Surrogate-model predictions

trigonal PtS2(0001) covered by orthorhombic Mo2C(101)
functional: ML-predicted r²SCAN+rVV10
remark: this method failed a lab check: work of separation
ideal work of separation (W_sep): 2.1 J m⁻²

SrVO3(110) (cubic perovskite structure) covered by Sc(0001)
functional: ML-predicted r²SCAN+rVV10
remark: this method has passed no lab check, and failed one on pairs that react
separation work: 3.38 J m⁻²

hexagonal Zr(10-10) covered by hexagonal ZrB2(0001)
functional: ML-predicted r²SCAN+rVV10
ideal work of separation (W_sep): 7.76 J m⁻²

hexagonal Ti(0001) covered by tetragonal MoSi2(001)
functional: ML-predicted r²SCAN+rVV10
ideal work of separation (W_sep): 4.57 J m⁻²

bcc Nb(110) covered by fcc Ag(100)
functional: ML-predicted r²SCAN+rVV10
ideal work of separation (W_sep): 2.82 J m⁻²

CdSb-type ZnAs(001) covered by orthorhombic Si2N2O(100)
functional: ML-predicted r²SCAN+rVV10
ideal work of separation (W_sep): 1.66 J m⁻²

cubic SrHg(111) covered by cubic PrB6(111)
functional: ML-predicted r²SCAN+rVV10
ideal work of separation (W_sep): 1.57 J m⁻²

cubic BaO(100) covered by rhombohedral As(0001)
functional: ML-predicted r²SCAN+rVV10
remark: this method failed a lab check: work of separation
ideal work of separation (W_sep): 0.35 J m⁻²

hexagonal MgTe(10-10) covered by rock-salt NdTe(100)
functional: ML-predicted r²SCAN+rVV10
remark: this method failed a lab check: work of separation
ideal work of separation (W_sep): 0.5 J m⁻²

cubic PbTiO3(110) covered by cubic ScPt3(111)
functional: ML-predicted r²SCAN+rVV10
remark: this method failed a lab check: work of separation
ideal work of separation (W_sep): 1.94 J m⁻²

trirutile Bi2MgO6(101) covered by hexagonal Ru(0001)
functional: ML-predicted r²SCAN+rVV10
remark: this method failed a lab check: work of separation
ideal work of separation (W_sep): 3.93 J m⁻²

orthorhombic BaAg2(011) covered by hexagonal TaS2(0001)
functional: ML-predicted r²SCAN+rVV10
ideal work of separation (W_sep): 1.55 J m⁻²